Approximate values: calculated results with some random noise added.

Here the lowest obtained energy ΔE_min at 4.01 Å defect spacing and charge -3, measured from the closest-pair configuration for a Si monovacancy adjacent to a F atom occupying an O lattice site (V_Si–F_O) in zircon (ZrSiO4) (remark: F_O–v_Si can rearrange into a lower defect) is given by approximate DFT-r2SCAN as 1.85 eV.
Estimated lowest obtained energy ΔE_min at 4.01 Å defect spacing and charge -2, measured from the closest-pair configuration for Al on Si's site next to N on O's site in ZrSiO4 (I41/amd) (approximate DFT-r2SCAN): -0.38 eV.
At the approximate DFT-r2SCAN level, the lowest obtained energy ΔE_min at 5.02 Å defect spacing and charge 0, measured from the closest-pair configuration for F on O's site next to Y on Zr's site in monoclinic ZrO2 (P21/c) is 0.42 eV.
For Mg on Zr's site next to Sr on Zr's site in monoclinic ZrO2 (P21/c), the approximate DFT-r2SCAN lowest obtained energy ΔE_min at 4.56 Å defect spacing and charge -4, measured from the closest-pair configuration is about -0.1 eV.
Approximate DFT-r2SCAN puts the lowest obtained energy ΔE_min at 3.62 Å defect spacing and charge -2, measured from the closest-pair configuration for a N atom occupying an O lattice site adjacent to an Al atom occupying a Si lattice site (N_O–Al_Si) in alpha-quartz SiO2 (P3_221) at -1.20 eV.
Checked the approximate DFT-r2SCAN lowest obtained energy ΔE_min at 4.28 Å defect spacing and charge +1, measured from the closest-pair configuration for F on O's site next to Ga on In's site in bixbyite In2O3 (Ia-3) and got about 0.15 eV.
The approximate DFT-r2SCAN result for the lowest obtained energy ΔE_min at 3.85 Å defect spacing and charge -2, measured from the closest-pair configuration of a Mg atom occupying an Al lattice site adjacent to a Ca atom occupying an Al lattice site (Mg_Al–Ca_Al) in α-Al2O3 is about -0.26 eV.
For N on O's site next to Nb on Zr's site in monoclinic ZrO2 (P21/c), the approximate DFT-r2SCAN lowest obtained energy ΔE_min at 4.27 Å defect spacing and charge 0, measured from the closest-pair configuration is 0.3 eV.
For a Sc atom occupying a Ga lattice site adjacent to a P atom occupying a N lattice site (Sc_Ga–P_N) in GaN, the approximate DFT-r2SCAN lowest obtained energy ΔE_min at 3.73 Å defect spacing and charge 0, measured from the closest-pair configuration is -0.57 eV.
